Machine-learning estimates, not calculations

Within ML-estimated HSE06, a nearest-neighbor pair of a copper interstitial and substitutional iron on the gallium sublattice in wurtzite GaN is found to have a E_B (neutral) of 1.64 eV.
Within ML-HSE06, the In-on-Sn substitution next to Cl at a site normally held by O in rutile SnO2 in P42/mnm is found to have a binding energy (Fermi level at the conduction band's bottom) of 0.8 eV.
A complex of a P atom occupying an O site and a missing Al atom in θ-Al2O3 in C2/m was studied in ML-HSE06 (remark: shallow levels aren't counted), where its (+2/0) level measured from the valence band maximum equals 2.32 eV.
Mobile interstitial C, q = +2 in HfO2 (polar orthorhombic) was studied in ML-estimated r2SCAN, where its migration energy equals 1.08 eV.
Within estimated r2SCAN, interstitial Ti atoms, q = +2 in Si (diamond-cubic) is found to have a migration barrier of 1.52 eV.
Within surrogate HSE06, the first-neighbour pair formed by Bi occupying one Si site and the Si vacancy in β-SiC is found to have a neutral complex dissociation energy of 1.95 eV.
Within ML-estimated HSE06, a complex of Hf occupying one Si site and the Ca-on-Si substitution at nearest-neighbour separation in α-quartz SiO2 in P3221 (remark: shallow levels aren't counted) is found to have a transition level below conduction band (+2/+1) of 7.65 eV.
A nearest-neighbor pair of a K interstitial and Zn in place of one Ga atom in β-Ga2O3 in C2/m was studied in surrogate HSE06 (remark: shallow levels aren't counted), where its transition level above valence band (+2/+1) equals 0.38 eV.
Nb on Si's site next to a vacancy of N in beta-Si3N4 was studied in ML-estimated HSE06, where its pair binding energy (Nb_Si(-1) + v_N(-2) → Nb_Si–v_N(-3)) equals 2.61 eV.
Within ML-HSE06, the P-on-Si substitution next to substitutional C on the Zr site in ZrSiO4 in I41/amd is found to have a binding energy of the +2 complex of 0.39 eV.
The interstitial H atom in charge state -1 in SnO in P4/nmm (tetragonal) was studied in ML-predicted r2SCAN, where its diffusion barrier equals 0.54 eV.
An extra, interstitial Cu atom paired with an extra, interstitial Na atom in SiGe, ordered as zinc blende (the real alloy is random) was studied in estimated HSE06, where its binding energy, neutral complex from neutral partners equals 0.83 eV.